Estimates, from a fitted model

For each compound: ML-estimated enthalpy of formation from the elements [eV/atom]; ML-estimated highest optical phonon frequency [THz]; ML-estimated modulus of elasticity [GPa]
CdH24O18Sb2 -1.1, 93.8, 37
Eu2Ge2S7 -1.2, 13.1, 52
Cs7Bi4ICl18 -1.6, 8.44, 19
H8NiO8S -1.2, 106, 49
Rb2Co3I8 -0.74, 6.42, 15
As2DyIn -0.9, 5.96, 90
IOSm -3.0, 13.9, 56
NaYPd2P2CO7 (P21/c) -2.1, 45.2, 72